Estimated by a model fitted to DFT

According to ML-estimated HSE06, the Cd_Al-Mn_Al pair in wurtzite AlN (space group P63mc) (remark: shallow levels aren't counted) has a ε(-1/-2) − E_V of 3.06 eV.
According to ML-HSE06, the Cu_i-Na_i complex in silicon has a binding energy with pair and constituents neutral of 0.37 eV.
According to ML-HSE06, a Be_i interstitial beside substitutional Sn on the Hf sublattice in monoclinic HfO2 (remark: shallow levels aren't counted) has a ε(0/-2) above the valence band maximum of 4.89 eV.
According to ML-HSE06, Mn on Al's site next to Ti on Al's site in theta-Al2O3 (space group C2/m) has a pair binding energy (Mn_Al(+1) + Ti_Al(+1) → Mn_Al–Ti_Al(+2)) of -0.43 eV.
According to ML-HSE06, a complex of a single C atom replacing O and one P atom in place of a host Ge atom at nearest-neighbour separation in quartz-type GeO2 (remark: shallow levels aren't counted) has a 0/-1 level relative to the VBM of 4.17 eV.
At the surrogate HSE06 level, interstitial F next to interstitial N in wurtzite GaN (remark: shallow levels aren't counted) shows a transition level above valence band (0/-1) of 2.5 eV.
According to estimated HSE06, the Mg_Zr-O_i pair in monoclinic ZrO2 (space group P21/c) has a fixed-charge binding energy (q = -2) of 0.47 eV.
At the estimated HSE06 level, the Al_In-S_O complex in bixbyite In2O3 (space group Ia-3) (remark: shallow levels aren't counted) shows a ε(+4/+2) referenced to the valence band edge of 1.01 eV.
At the surrogate HSE06 level, Sb at a Hf site beside substitutional C on the O sublattice in HfSiO4 (space group I41/amd) shows a binding energy for C_O(+2) + Sb_Hf(+1) → C_O–Sb_Hf(+3) of 0.5 eV.
According to estimated r2SCAN, Ga(i) [-1] in La2O3 (hexagonal) has a diffusion barrier of 0.82 eV.
At the ML-predicted r2SCAN level, Sb_i in the +3 charge state in rock-salt MgO shows a migration barrier of 2.32 eV.
According to ML-estimated HSE06, an interstitial F atom as a nearest neighbour of the Zn-on-Zr substitution in HfZrO4 (space group Pc) (an ordered alloy) (remark: shallow levels aren't counted) has a transition level above valence band (-1/-3) of 1.76 eV.
According to ML-HSE06, interstitial Co next to interstitial F in C (space group Fd-3m) (remark: shallow levels aren't counted) has a transition level above valence band (0/-1) of 4.88 eV.
According to estimated HSE06, the Re-on-La substitution in the first coordination shell of Si substituting for La in rhombohedral perovskite LaAlO3 has an energy lowering upon pairing, Re_La(+2) + Si_La(+1) → Re_La–Si_La(+3) of 0.5 eV.
According to ML-predicted r2SCAN, interstitial Ta diffusion in GaP (space group F-43m) (zinc-blende, charge +1) has a migration barrier of 1.64 eV.
At the ML-HSE06 level, Be on the Si site beside Al in place of one Si atom in 3C-SiC shows a binding energy for Al_Si(-1) + Be_Si(-1) → Al_Si–Be_Si(-2) of -0.39 eV.